ML estimates for materials that may not exist

Cr(110)/ML PbI$_{2}$ junction | ML-r²SCAN+rVV10 with HSE06 band edges (remark: this method failed a lab check) | electron barrier: 1.04 eV
film of In(101) on BaZnO$_{2}$(0001) | ML-r²SCAN+rVV10 with HSE06 band edges (remark: this method failed a lab check) | electron barrier: 1.08 eV
BiNi$_{2}$O$_{6}$P (space group Cmcm), Bi–Ni exchange defect, charge: 0 | ML-r²SCAN | energy to exchange two nearby atoms: 2.52 eV
AgGa$_{2}$PSe$_{2}$ (space group I-4m2) | ML-HSE | predicted band gap: 1.26 eV
F$_{4}$H$_{2}$KMg$_{2}$Na (space group P4/mmm) | ML-r²SCAN+rVV10 | predicted band gap: 5.82 eV
CoMo2S4 (space group C2/m), Mo and S on each other's sites, charge: 0 | ML-r²SCAN+rVV10 | energy to exchange two nearby atoms: 6.72 eV
NbCrN on Si(001), with segregated In | ML-r²SCAN | interface energy: 0.77 J/m²
VGa2 (space group I41/amd), (310) surface | ML-RPBE | adsorption energy of H by RPBE: -0.24 eV
B$_{2}$CPu (space group R-3m) | ML-r²SCAN, quasi-harmonic to first order | mean linear thermal expansion at 300 K by r2SCAN: 6.1 10⁻⁶/K
Au$_{2}$BaS$_{4}$Sn (space group I222) | ML-r²SCAN and r²SCAN+rVV10 | electronic permittivity: 6.30
Be$_{2}$HfPb$_{2}$Pt$_{6}$S$_{12}$ (space group P1), carriers: electrons | ML-HSE06 with spin-orbit coupling where it matters, over all directions | mean electron mass: 0.63 m_e
Ru$_{3}$Pb on an a-Al$_{2}$O$_{3}$ substrate | ML-r²SCAN (remark: a learned potential made the glass) | unrelaxed work of separation: 0.32 J/m²